Task: estimate the ML-DFT-r2SCAN result for Ga₂CuTe₂AuSe₂ (C2/c, monoclinic).
Answer: vibrational Helmholtz free energy at 600 K -213 meV atom⁻¹